Surrogate-model predictions

Pnna BiTaO4(010) on P-3m1 MgAl2C2(0001) was studied in ML-predicted r2SCAN+rVV10, where its ideal work of separation (W_sep) equals 1.07 J m⁻². Within ML-predicted r2SCAN+rVV10, P63/mmc Ti(0001) on R-3 BiI3(0001) (remark: this method failed a lab check: work of separation) is found to have an ideal work of separation (W_sep) of 1.56 J m⁻². TiS2(0001)/AgCuS(010) was studied in ML-predicted r2SCAN+rVV10, where its ideal work of separation (W_sep) equals 0.25 J m⁻². MgWO4(010)/RbCl(110) was studied in ML-predicted r2SCAN+rVV10, where its ideal work of separation (W_sep) equals 0.39 J m⁻². Within ML-predicted r2SCAN+rVV10, P63/mmc Ru(10-10) on Pm-3m Cu3Au(100) is found to have an ideal work of separation (W_sep) of 4.1 J m⁻². Within ML-predicted r2SCAN+rVV10, cubic HfO2(111)/Ba2HfS4(101) is found to have an ideal work of separation (W_sep) of 0.59 J m⁻². Within ML-predicted r2SCAN+rVV10, P63/mmc MnSb(10-10) on Fm-3m Al(110) is found to have an ideal work of separation (W_sep) of 1.75 J m⁻². Within ML-predicted r2SCAN+rVV10, Cu3Au(110)/WB2(0001) is found to have an ideal work of separation (W_sep) of 4.04 J m⁻². Within ML-predicted r2SCAN+rVV10, ScPd3(110)/V3Sb(110) is found to have an ideal work of separation (W_sep) of 4.83 J m⁻². Within ML-predicted r2SCAN+rVV10, NdMg2(111)/PtSi(100) is found to have an ideal work of separation (W_sep) of 3.21 J m⁻². Within ML-predicted r2SCAN+rVV10, Zn(0001)/CuSe2(101) is found to have an ideal work of separation (W_sep) of 0.84 J m⁻². Fm-3m NbN(100) on Pm-3m ScAl3(100) was studied in ML-predicted r2SCAN+rVV10, where its ideal work of separation (W_sep) equals 1.84 J m⁻². CoSn(20-21)/PtIn2(111) was studied in ML-predicted r2SCAN+rVV10, where its ideal work of separation (W_sep) equals 1.57 J m⁻². Within ML-predicted r2SCAN+rVV10, P-3m1 Ti2O(0001) on P-3m1 ThCu2P2(0001) (remark: this method failed a lab check: work of separation) is found to have an ideal work of separation (W_sep) of 3.34 J m⁻². Within ML-predicted r2SCAN+rVV10, CoSn(0001)/TaNi2(001) is found to have an ideal work of separation (W_sep) of 4.08 J m⁻². W5Si3(110)/BaBr2(101) was studied in ML-predicted r2SCAN+rVV10 (remark: this method failed a lab check: work of separation), where its ideal work of separation (W_sep) equals 0.77 J m⁻².